Estimated by a model fitted to DFT

| Crystal | Symmetry | Case | Theory | Remark | Result |
|---|---|---|---|---|---|
| 4H-SiC | - | Zr_C + V_C complex with charge +1 | ML-estimated r2SCAN | - | rate-limiting migration barrier 5.56 eV |
| Ag | Fm-3m | K_Ag-V_Ag pair, fcc | surrogate r2SCAN | - | migration barrier 1.03 eV |
| Y3Al5O12 | Ia-3d | interstitially diffusing Be, q = +2, garnet | surrogate r2SCAN | - | diffusion barrier 0.89 eV |
| HfO2 | Pca21 | interstitial H directly beside an interstitial Be atom | ML-HSE06 | - | binding energy for E_F pinned at the host's own trapped hole's level -0.23 eV |
| silicon | - | substitutional Ag on the Si site and Sn on the Si sublattice side by side | estimated HSE06 | - | pair binding energy at total charge -1 0.31 eV |
| Al2O3 | R-3c | Te migration by the vacancy mechanism, corundum, on O's site, paired with a vacancy of O, charge 0 | ML-predicted HSE06 | - | migration energy 4.9 eV |
| ceria (CeO2) | - | N on O's site next to Te on O's site | ML-predicted HSE06 | - | binding energy (positive if they attract) (N_O(+5) + Te_O(+2) → N_O–Te_O(+7)) 0.47 eV |
| β-Si3N4 | - | La at a site normally held by Si adjacent to Y occupying one Si site | estimated HSE06 | - | fixed-charge binding energy (q = -1) 0.51 eV |
| alpha-quartz SiO2 | P3221 | nearest-neighbour pair of the C_O substitutional defect and the Si interstitial | surrogate HSE06 | shallow levels aren't counted | position of the +1/0 level above the VBM 4.77 eV |
| anatase TiO2 | - | complex of an extra, interstitial F atom and a Li interstitial | ML-predicted HSE06 | - | energy released by the reaction F_i(-1) + Li_i(+1) → F_i–Li_i(0) 0.3 eV |
| rutile SnO2 | P42/mnm | Be at an interstitial site adjacent to one Mg atom in place of a host Sn atom | ML-predicted HSE06 | shallow levels aren't counted | (+2/+1) level measured from the valence band maximum 0.02 eV |
| m-ZrO2 | - | Ga_O-Zr_i complex | ML-estimated HSE06 | - | pair binding energy at total charge +7 -1.29 eV |
| Hf0.5Zr0.5O2 in hafnia's polar orthorhombic form, with Hf and Zr in alternate (001) planes | - | iron at a zirconium site paired with a N_O substitution | ML-predicted HSE06 | shallow levels aren't counted | transition level above valence band (+1/0) 2.2 eV |
| SiGe, ordered as zinc blende (the real alloy is random) | - | substitutional O on the Ge site directly beside the B-on-Si substitution | ML-HSE06 | shallow levels aren't counted | +1/0 thermodynamic level below the CBM 0.43 eV |
| bulk hexagonal BN | - | strontium in place of one boron atom beside lithium replacing a boron atom | ML-HSE06 | shallow levels aren't counted | +2/+1 level below the conduction band minimum 5.51 eV |
| zinc-blende ZnSe | - | K on Zn's site next to Li on Zn's site | ML-HSE06 | - | energy lowering upon pairing, K_Zn(-1) + Li_Zn(-1) → K_Zn–Li_Zn(-2) -0.3 eV |